| formula | symmetry | functional | result |
|---|---|---|---|
| Ca₃Ga₂N₄ | Cmce | ML-r2SCAN | ion-clamped dielectric constant (r²SCAN) 5.71 |
| Zr₃Cr₂FeAs₃O₁₈ | C2/m | ML-HSE06, on the structure from r2SCAN+U | ion-clamped dielectric constant from the HSE06 hybrid functional 4.26 |
| Ag(NH₃)I | P2₁/m | ML-HSE06 | optical dielectric constant 3.73 |
| Lu(BF4)3 | P63/m | ML-HSE06 | optical dielectric constant 1.88 |
| SnAs₃(PO₄)₆ | P1 | ML-r2SCAN+U and HSE06 | optical dielectric constant 2.98 |
| Ag2Tl2AsP3 | C2 | ML-r2SCAN | ion-clamped dielectric constant (r²SCAN) 17.2 |
| YPN2 | C2/c | ML-r2SCAN | optical dielectric constant 6.05 |
| B₂S₃I₄F₂ | P1̄ | ML-r2SCAN | ion-clamped dielectric constant (r²SCAN) 4.04 |
| NaSi₂P₃ | Cmc2₁ | ML-HSE06 | optical dielectric constant 7.78 |
| YGeO₂(SbO₄) | P2₁/m | ML-r2SCAN | ion-clamped dielectric constant (r²SCAN) 3.79 |
| Y₄ZrH₂O₇ | P2₁/c | ML-r2SCAN | optical dielectric constant 4.32 |
| CsBeF₃ | Pnma | ML-HSE06 | optical dielectric constant 1.95 |
| Rb₂PaF₇ | C2/c | ML-r2SCAN | optical dielectric constant 2.42 |
| infinite-layer BaCuO₂ | - | ML-PBEsol+U | optical dielectric constant 8.5 |
| BaMoS4 | I41/a | ML-r2SCAN | ion-clamped dielectric constant (r²SCAN) 6.20 |
| Ba₂InCrTe₅ | Cmc2₁ | ML-r2SCAN | ion-clamped dielectric constant (r²SCAN) 9.3 |